ML-r2SCAN and r2SCAN+rVV10 gives CF₈Sn (P31m, #157) a low-frequency dielectric constant of 4.4. ML-PBEsol+U gives CoCr₃Mn₄O₁₄ (P-1, #2) a high-frequency dielectric constant of 11. an ML model of the study of adsorption in HSE06 (starting from r2SCAN's structures) predicts that a CN₃Ta(001) slab (P2/m, #10) has a DFT-HSE06 adsorption energy of atomic oxygen of 2.5 eV. ML-r2SCAN+rVV10 with HSE06 band edges gives Fm-3m Li₂S (111) grown on P6₃mc Al₄SiC₄ (10-10) a valence band offset (Li₂S relative to Al₄SiC₄) of -1.8 eV. ML-r2SCAN gives a-Ta₄₃B₅₇ (remark: a learned potential made the glass; the modulus is about 15% above a fully relaxed glass's) a Young's modulus of 299 GPa. ML-r2SCAN+rVV10 predicts that a dilute Se solute in Sb (R-3m, #166) has a solution energy relative to the elemental solute of -0.1 eV. ML-r2SCAN predicts that the amorphous SiO₂/HfO₂ interface with 3.6×10¹⁴ cations per cm² (50% Gd, 50% Zr) added as an oxide layer (remark: a learned potential made the glass; this method failed a lab check; the HfO2 is largely crystalline) has a Vt shift of -0.26 V. ML-r2SCAN+U predicts that FeO₆W₂ (P2₁/c, #14) has a hole effective mass mh* of 4 mₑ. ML-r2SCAN predicts that C₂LiSi (I4₁/amd, #141) has a heat of formation of 0.1 eV atom⁻¹. ML-r2SCAN with HSE06 band edges predicts that Mg on Sc's site in Y3ScO6 (R-3) (in the growth that favours it most) (remark: further charges may be stable) has an energy of defect formation with the Fermi level at the gap centre of -0.3 eV. ML-r2SCAN gives an Ir₉SrY₂(10-11) slab (R-3m, #166) a WF of 3.1 eV. ML-r2SCAN with HSE06's shift gives amorphous In27Hf35Te38 (remark: a learned potential made the glass; this method failed a lab check) a predicted Tauc-plot optical bandgap of 1.5 eV. ML-r2SCAN gives LiSbTe₂ (R-3m, #166) a hole effective mass mh* of 0.5 mₑ. ML-r2SCAN predicts that Ag₃Pd₂Sn₂ (C2/m, #12) has a predicted bandgap of 0.0 eV. ML-HSE06 gives W2MoS4Se2 (P3m1) a predicted bandgap of 1.2 eV. ML-r2SCAN gives Au₃Ca₂Cu₄Pt (P-4m2, #115) a predicted bandgap of 0.0 eV.